A machine-learned model estimated all of the following values to approximate the stated functional; they are not calculations or measurements. Some random noise has been added.

This section concerns NiAl(110) on α-MoB-type WB(112) with Mn at 0.45 monolayer coverage where the two meet (remark: not checked against measurements), whose work of separation after relaxation in ML-predicted r2SCAN is 3.3 J/m2.
For the pair binding energy (energy of the isolated neutral defects minus that of the neutral pair) of Nb at an interstitial site adjacent to substitutional Y on the Si site in SiGe, ordered as zinc blende (the real alloy is random), ML-predicted HSE06 yields 2.1 eV.
ML-predicted r2SCAN+rVV10 separation energy per unit area (after relaxation, impurity kept on the side that minimizes the energy) for ZrSi(210) (FeB structure) covered first with a sheet density of 1.1e15 Ti atoms per cm² and then with Al(111) (remark: this method has passed no lab check, and failed one on pairs that react): about 3.4 J/m2.
Evaluating the binding energy (energy released when two neutral defects form a neutral pair) for a pair of adjacent defects in bulk 2H-WS2 comprising the S monovacancy and a single P atom replacing S with ML-predicted HSE06 gives 0.85 eV.
System: Cu at an interstitial site and the S-on-C substitution in adjacent positions in the 4H-SiC lattice; functional: ML-predicted HSE06; defect-pair binding energy (all species neutral, positive for attraction): about 0.3 eV.
Question: For the Ga-on-Zr substitution and Te substituting for O side by side in ZrO2 (P21/c) (remark: all defects neutral), what is the pairwise binding energy in ML-predicted HSE06? Answer: 2.95 eV.
Result for one Ti atom in an interstitial position at the interface of Ge(111) with an overlayer of Zr (hcp) (remark: an idealized interface), ML-predicted r2SCAN level, solute segregation energy (energy with the dopant at its preferred interface site less that with it in the semiconductor): about -2.5 eV.
The ML-predicted r2SCAN minimum segregation energy (interface minus semiconductor interior, at the most favourable site) for the Cd (hcp)/Si(001) interface with interstitial Cr (remark: an idealized interface) is -0.8 eV.
